# Values estimated by a neural network for known or invented materials

When YH₂ on a ZnO(000-1) substrate is calculated with ML-r2SCAN, the interfacial energy σ is -5.0 J m-2.
When Ni₅Ga₃ on a BeTe(001) substrate is calculated with ML-r2SCAN, the interfacial energy σ is 1.2 J m-2.
We ran ML-r2SCAN on ReSi on a SiGe(110) substrate and found that its interfacial energy σ is 1.4 J m-2.
We ran ML-r2SCAN on Ni on a Si(110) substrate, with interfacial Ir and found that its interfacial energy σ is -1.4 J m-2.
When Eu on a CdS(0001) substrate is calculated with ML-r2SCAN, the interfacial energy σ is -5.1 J m-2.
We ran ML-r2SCAN on CuS₂ on a c-BN(001) substrate and found that its interfacial energy σ is 3.4 J m-2.
When Sc5Si3 on Si(001), with segregated Te is calculated with ML-r2SCAN, the interfacial energy σ is 0.7 J m-2.
When ScPt on a β-Ga₂O₃(001) substrate is calculated with ML-r2SCAN, the interfacial energy σ is -2.6 J m-2.
When TiGe₂ on an AlP(110) substrate is calculated with ML-r2SCAN, the interfacial energy σ is 1.1 J m-2.
When Nb3In on Si(110) is calculated with ML-r2SCAN, the interfacial energy σ is 0.1 J m-2.
We ran ML-r2SCAN on Nb₃Au on a BAs(001) substrate and found that its interfacial energy σ is 0.9 J m-2.
We ran ML-r2SCAN on PdCu3 on GaAs(001) and found that its interfacial energy σ is 0.8 J m-2.